Neural-network predictions for known or invented materials (not first-principles results):

amorphous 73.2ZnO-17.5WO3-9.3Ga2O3 (mol%) by ML-r2SCAN with HSE06's shift (remark: a learned potential made the glass; this method failed a lab check) → predicted Tauc gap 3.52 eV
amorphous As28Sb9Se63 by ML-r2SCAN with HSE06's shift (remark: a learned potential made the glass; this method failed a lab check) → predicted Tauc gap 1.50 eV
amorphous Hf0.5Y0.5O0.949N0.534 by ML-r2SCAN with HSE06's shift (remark: a learned potential made the glass; this method failed a lab check) → predicted Tauc gap 3.49 eV
amorphous Hf0.61Al0.39O0.722N0.722 by ML-r2SCAN with HSE06's shift (remark: a learned potential made the glass; this method failed a lab check) → predicted Tauc gap 3.53 eV
amorphous 71HfO2-23.9Al2O3-5.2P2O5 (mol%) by ML-r2SCAN with HSE06's shift (remark: a learned potential made the glass; this method failed a lab check) → predicted Tauc gap 5.75 eV
amorphous S19Sn8Si73 by ML-r2SCAN with HSE06's shift (remark: a learned potential made the glass; this method failed a lab check) → predicted Tauc gap 1.19 eV
amorphous 77.9WO3-16.8TiO2-5.3Ta2O5 (mol%) by ML-r2SCAN with HSE06's shift (remark: a learned potential made the glass; this method failed a lab check) → predicted Tauc gap 4.01 eV
amorphous 38Nb2O5-50.7HfO2-8.5TeO2-2.8Y2O3 (mol%) by ML-r2SCAN with HSE06's shift (remark: a learned potential made the glass; this method failed a lab check) → predicted Tauc gap 4.20 eV